Machine-learning estimates, not calculations

compound	symmetry	system	theory	result
bixbyite In2O3	Ia-3	Ga on In's site next to a vacancy of O	ML-HSE06	binding energy of the complex formed via Ga_In(0) + v_O(+2) → Ga_In–v_O(+2) 0.49 eV
HfZrO4	Pc	one O atom in an interstitial position next to Mn at an interstitial site, an ordered alloy	ML-estimated HSE06	binding energy (positive if they attract) (Mn_i(+1) + O_i(-2) → Mn_i–O_i(-1)) 0.79 eV
2H-MoS2	-	Fe atom occupying a Mo site beside a C_Mo substitution	ML-HSE06	binding energy (positive if they attract) (C_Mo(-2) + Fe_Mo(0) → C_Mo–Fe_Mo(-2)) -0.06 eV
hexagonal GaN	-	P on Ga's site next to a vacancy of Ga	ML-predicted HSE06	binding energy when E_F lies at mid-gap 2.26 eV